According to ML-r2SCAN+rVV10, MgS2 (2L) (remark: this method failed a lab check) has an interlayer separation energy of 0.310 J m⁻². According to ML-r2SCAN with HSE06's shift, Al–Mg–O–N glass (24 at.% Al, 24 at.% Mg, 36.5 at.% O and 15.6 at.% N) (remark: a learned potential made the glass; this method failed a lab check) has an estimated E_Tauc of 3.77 eV.